These calculated values have been blurred a little, so none is exact

| Compound | Space group | Case | Functional | Remark | Result |
|---|---|---|---|---|---|
| 2H-molybdenum disulfide | P63/mmc | H–F complex (H_i–F_S) | approximate HSE06 | - | pairing energy for F_S⁰ + H_i⁰ -> (F_S-H_i)⁰ (energy released on pairing) 0.81 eV |
| Si2N2O | Cmc21 | F on O's site next to a vacancy of N | approximate HSE06 | F_O–v_N(0) can rearrange into a lower defect; F_O–v_N can rearrange into a lower defect | (0/2+) CTL above the VBM 2.34 eV |
| monoclinic hafnium oxide | P21/c | S–F complex (SO–FO) | approximate HSE06 | F_O–S_O(+5) may not be converged; a level of F_O–S_O may be missing | pairing energy for F_O⁺ + S_O⁴⁺ -> (F_O-S_O)⁵⁺ (energy released on pairing) -0.3 eV |
| zinc-blende indium phosphide | - | Hf_i migration, doubly positive | approximate HSE06 | - | 3D migration energy barrier Em 1.44 eV |
| rutile titanium dioxide | P42/mnm | H–vacancy complex (H_i–v_O) | approximate HSE06 | sensitive to the host's soft mode; v_O–H_i(+3) may not be converged; the atom fills the vacancy | (+/3+) CTL above the VBM 2.39 eV |
| ordered Hf0.5Zr0.5O2 | Pc | Y–C complex (YHf–CO), an ordered alloy | approximate HSE06 | the host may rearrange around C_O–Y_Hf(+5); C_O–Y_Hf(+5) may not be converged; the host may rearrange around C_O–Y_Hf(+3) | (3+/5+) CTL above the VBM 2.2 eV |
| corundum alumina | - | Ta_i migration, doubly positive, unpaired electrons: 1 | approximate HSE06 | - | [0 0 1] migration barrier 2.78 eV |
| bulk 2H-tungsten disulfide | - | Co_i migration, singly positive, unpaired electrons: 2 | approximate r2SCAN | - | migration barrier in the (0 0 1) plane 0.52 eV |
| alpha-quartz germanium dioxide | P3121 | N–N complex (NO–NO) | approximate HSE06 | the host may rearrange around N_O–N_O(+2) | (+/2+) CTL above the VBM 1.58 eV |
| zinc-blende GaSb | F-43m | Te on Sb's site next to Te on Sb's site | approximate HSE06 | - | pairing energy for Fermi level in the middle of the gap (energy released on pairing) 0.01 eV |
| 4H-silicon carbide | - | O–F complex (O_i–F_C) | approximate HSE06 | - | pairing energy for neutral pair from neutral constituents (energy released on pairing) 5.51 eV |
| β-gallium oxide | - | Li_i migration, singly positive | approximate r2SCAN | - | [0 1 0] migration barrier 0.32 eV |
| zinc-blende gallium arsenide | - | Zr_i migration, singly positive, unpaired electrons: 3 | approximate r2SCAN | If the spin changes on the way, to 1 unpaired electrons, the barrier in r2SCAN could be as low as 1.26 eV | 3D migration energy barrier Em 2.21 eV |
| wurtzite aluminum nitride | - | vacancy–Y complex (VAl–YAl) | approximate HSE06 | Y_Al–v_Al(+1) can rearrange into a lower defect; Y_Al–v_Al can rearrange into a lower defect; the host may rearrange around Y_Al–v_Al(+1); v_Al can rearrange into a lower defect | pairing energy for Fermi level at the valence band maximum (energy released on pairing) 0.19 eV |
| hexagonal gallium nitride | - | Zn–Li complex (ZnGa–LiGa) | approximate HSE06 | the host may rearrange around Li_Ga–Zn_Ga(0) | (-/0) CTL below the CBM 1.71 eV |
| diamond cubic silicon | - | H–P complex (H_i–P_Si) | approximate HSE06 | - | (0/2+) CTL above the VBM 0.04 eV |
| cubic scandium oxide | Ia-3 | vacancy–Zr complex (VSc–ZrSc) | approximate HSE06 | the host may rearrange around Zr_Sc–v_Sc(+2); the host may rearrange around Zr_Sc–v_Sc(+1) | (+/2+) CTL above the VBM 0.61 eV |
| C | Fd-3m | S on C's site next to Si on C's site | approximate HSE06 | - | (-/0) CTL above the VBM 4.87 eV |
| hafnium silicate | I41/amd | La–La complex (LaHf–LaHf) | approximate HSE06 | - | pairing energy for La_Hf⁰ + La_Hf⁺ -> (La_Hf-La_Hf)⁺ (energy released on pairing) -0.06 eV |
| β-silicon nitride | - | O_i migration, net charge 0 | approximate r2SCAN | - | [0 0 1] migration barrier 0.75 eV |
| hexagonal La2O3 | P-3m1 | Y on La's site next to interstitial O | approximate HSE06 | - | pairing energy for Y_La⁰ + O_i²⁻ -> (Y_La-O_i)²⁻ (energy released on pairing) 0.29 eV |
| bcc niobium | - | vacancy-mediated Mg diffusion on the Nb sublattice | approximate r2SCAN | - | 3D migration energy barrier Em 0.35 eV |
| zinc-blende SiGe | F-43m | C on Si's site next to Sb on Si's site, an ordered alloy | approximate HSE06 | C_Si–Sb_Si(+1) can rearrange into a lower defect; C_Si(0) can rearrange into a lower defect | pairing energy for Fermi level in the middle of the gap (energy released on pairing) 0.06 eV |
| m-zirconia | - | N–N complex (NO–NO) | approximate HSE06 | - | pairing energy for N_O⁺ + N_O⁺ -> (N_O-N_O)²⁺ (energy released on pairing) 3.12 eV |